# Machine-learning estimates for materials that may not exist

Calculations on triclinic KMn(PO$_{4}$)Br (P1) with ML-r2SCAN+U yield an average electron effective mass of 4.6 m_e.
Calculations on tetragonal AgNiIn$_{2}$S$_{4}$ (I$\bar{4}$2m) with ML-r²SCAN yield an average electron effective mass of 1.00 m_e.
Calculations on trigonal LiGe$_{2}$P$_{3}$ (P3m1) with ML-HSE06 + SOC yield an average electron effective mass of 0.253 m_e.
With ML-r2SCAN+U, we obtain for triclinic Ca$_{14}$Y$_{6}$Hf$_{3}$Mn$_{3}$Cd$_{2}$O$_{34}$ (P$\bar{1}$) an average electron effective mass of 0.58 m_e.
With ML-r²SCAN, we obtain for SrGeSbN2O2 (Imm2) an average electron effective mass of 0.84 m_e.
Calculations on Nd4Si3S12 (R3c) with ML-r²SCAN yield an average electron effective mass of 2.69 m_e.
Calculations on cubic Na$_{3}$NbTe$_{4}$ (P$\bar{4}$3m) with ML-r2SCAN+rVV10 yield an average electron effective mass of 1.85 m_e.
With ML-r²SCAN, we obtain for triclinic KH$_{4}$Te$_{2}$PO$_{6}$ (P$\bar{1}$) an average electron effective mass of 1.43 m_e.
Calculations on RbPrS2 (P63/mmc) with ML-r2SCAN+rVV10 yield an average electron effective mass of 0.60 m_e.
With ML-r2SCAN+rVV10, we obtain for orthorhombic Ag(NH$_{3}$)$_{2}$F·2NH$_{3}$ (Pnna) an average electron effective mass of 0.65 m_e.
With ML-r²SCAN, we obtain for CsGeON (Pca21) an average electron effective mass of 0.35 m_e.
Calculations on monoclinic KSbBr$_{6}$ (C2/c) with ML-r2SCAN+rVV10 yield an average electron effective mass of 0.90 m_e.
With ML-r²SCAN, we obtain for tetragonal Ca$_{2}$FeMo$_{3}$O$_{12}$ (I4$_{1}$/a) an average electron effective mass of 5.0 m_e.
Calculations on Rb5SbO4H2 (Amm2) with ML-r²SCAN yield an average electron effective mass of 0.73 m_e.
With ML-r²SCAN, we obtain for monoclinic GaTi$_{2}$SbO$_{8}$ (P2/c) an average electron effective mass of 2.23 m_e.
With ML-r2SCAN+rVV10, we obtain for C15H17AgBr5O (P21) an average electron effective mass of 7.0 m_e.